Approximate values from a learned model for materials that may not exist (not simulated directly).

InRh5Zn6 [R3c, #161] by ML-r2SCAN meta-GGA => bare plasma frequency ω_pl 4.20 eV
Rh6Cr5Nd [Cmmm, #65] by ML-r2SCAN meta-GGA => bare plasma frequency ω_pl 3.03 eV
SrAl2Ga15P2Pd [Pnma, #62] by ML-r2SCAN meta-GGA => bare plasma frequency ω_pl 3.62 eV
PtY8Te4Sb3 [R-3m, #166] by ML-r2SCAN meta-GGA => bare plasma frequency ω_pl 2.19 eV
RhBa2O [P4/mmm, #123] by ML-r2SCAN meta-GGA => bare plasma frequency ω_pl 3.60 eV
La5Sb3 [P63/mcm, #193] by ML-r²SCAN+rVV10 => bare plasma frequency ω_pl 2.45 eV
Bi3CuHf5 [P63/mcm, #193] by ML-r2SCAN meta-GGA => bare plasma frequency ω_pl 2.95 eV
InCo3Cu2 [P-4m2, #115] by ML-r2SCAN meta-GGA => bare plasma frequency ω_pl 5.79 eV
SnAg2Cu3AlY3 [R3m, #160] by ML-r2SCAN meta-GGA => bare plasma frequency ω_pl 3.41 eV
Al9Sr2 [I4mm, #107] by ML-r²SCAN, from the Fermi surface => average plasma frequency ω_p 4.00 eV
Al4RuNi3 [P4/mmm, #123] by ML-r2SCAN meta-GGA => bare plasma frequency ω_pl 5.03 eV
InRuCa [P4mm, #99] by ML-r2SCAN meta-GGA => bare plasma frequency ω_pl 3.36 eV